Rough figures, taken from calculations and perturbed at random

Q: What does approximate HSE06 give for the nearest-neighbour configuration of Ca at a site normally held by Al and the Ge-on-Al substitution in w-AlN?
A: The binding energy of the pair in charge state +1 is 0.17 eV.

Q: What does approximate r2SCAN give for the Zn interstitial, q = 0 in Al2O3 (space group C2/m) (θ-phase)?
A: The energy barrier for diffusion (excluding formation) (along [0 1 0]) is 0.12 eV.

Q: What does approximate HSE06 give for a single Al atom replacing Hf immediately neighbouring Ti at a site normally held by Hf in HfZrO4 (space group Pc) (an ordered alloy) (remark: Al_Hf–Ti_Hf can rearrange into a lower defect)?
A: The binding energy (positive if they attract) (between neutral defects) is -0.15 eV.

Task: estimate the approximate HSE06 result for a complex of the C vacancy and a missing C atom in 3C-SiC.
Answer: location of ε(+2/+1) above the valence band edge 1.44 eV

Q: What does approximate HSE06 give for the 1NN complex of one C atom in place of a host Si atom with an extra Li atom between lattice sites in α-quartz SiO2 (remark: C_Si–Li_i can rearrange into a lower defect; some electrons of C_Si(-2) may be the host's own; the host may rearrange around C_Si(-2); the host may rearrange around Li_i(-1))?
A: The binding energy (positive if they attract) (Fermi level at the conduction band's bottom) is 1.11 eV.

Q: What does approximate HSE06 give for O-site Cl with an adjacent O vacancy carrying total charge +3 in In2O3 (space group Ia-3) (bixbyite)?
A: The migration barrier (in all three dimensions) is 2.06 eV.

Q: What does approximate HSE06 give for the 1NN complex of one O atom in place of a host N atom with Li substituting for Ga in wurtzite GaN (space group P63mc)?
A: The position of the +1/0 level above the VBM is 0.59 eV.

Task: estimate the approximate HSE06 result for the N_O-Sn_Ga complex in β-Ga2O3.
Answer: transition level above valence band (+1/0) 1 eV